## Hf2NiIr3Ge4 (space group Amm2)
ML-r2SCAN results
bulk modulus B$_{0}$: 197 GPa

## CrCu$_{2}$KCl$_{8}$ (space group P$\bar{1}$, No. 2)
ML-HSE06 results
predicted E$_{g}$: 2.4 eV

## C$_{14}$H$_{14}$ClN$_{3}$O$_{3}$S (space group P$\bar{1}$, No. 2)
ML-r²SCAN+rVV10 results
effective mass (holes): 11 mₑ

## BeK$_{4}$O$_{3}$($\bar{1}$ 1 1) slab (space group P$\bar{1}$, No. 2), from the bulk band edges
ML-HSE06 results
VBM depth below vacuum: 2.9 eV

## YScH2I4 (space group P-6m2)
ML-r²SCAN+rVV10 results
effective mass (holes): 1.0 mₑ

## PtSc$_{3}$Te$_{2}$ (space group C2/c, No. 15)
ML-r2SCAN results
Drude plasma energy ħΩ_p: 1.8 eV

## La6Zn2N (space group P21/c)
ML-r2SCAN results
bulk modulus B$_{0}$: 38 GPa

## GaVMn$_{2}$K$_{2}$Cl$_{12}$ (space group P1, No. 1)
ML-r²SCAN+U+rVV10 results
predicted E$_{g}$: 1.4 eV

## a-Zn$_{0.67}$Pb$_{0.18}$In$_{0.11}$Sn$_{0.04}$O$_{1.095}$
ML-r2SCAN results
remark: a learned potential made the glass
DC dielectric constant: 15

## CdHgTe$_{2}$(2 1 1) slab (space group Pbam, No. 55)
ML-r2SCAN results
specific surface energy: 0.2 J/m^2

## VTi$_{2}$FeO$_{6}$(0 0 1) slab (space group P1, No. 1), from the bulk band edges
ML-HSE06 results
VBM depth below vacuum: 4.5 eV

## hexagonal NbAu$_{2}$ (11$\bar{2}$0)/orthorhombic barium indate (100) Schottky contact
ML-r²SCAN+rVV10 with HSE06 band edges results
remark: this method failed a lab check
electron barrier height: 0.8 eV